Values estimated by a neural network for known or invented materials (not simulated directly).

Calculations on Sr3In3Ga8 in Immm with ML-r²SCAN yield a plasma frequency of 4.36 eV.
With ML-r2SCAN+rVV10, we obtain for Pt(001) on MoB2(10−14) (remark: this method failed a lab check) an ideal work of separation of 4.45 J/m².
With ML-r²SCAN, we obtain for the (210) surface of IrC in P42/mnm a work function of 5.18 eV.
With ML-r2SCAN+rVV10, we obtain for Sr(111) on Nb2O5(100) (remark: this method failed a lab check) an ideal work of separation of 2.29 J/m².